# Surrogate-model predictions for possibly hypothetical materials (not simulated directly)

Cs$_2$TiO$_3$ [Fddd, No. 70] by ML-r²SCAN+U => bulk elastic modulus 33.6 GPa
(Dy,Ta)O$_x$-inserted amorphous SiO$_2$/HfO$_2$ (inserted cations: 75% Dy, 25% Ta) by ML-r2SCAN meta-GGA (remark: a learned potential made the glass; this method failed a lab check; the HfO2 is largely crystalline) => V$_{th}$ shift -0.268 V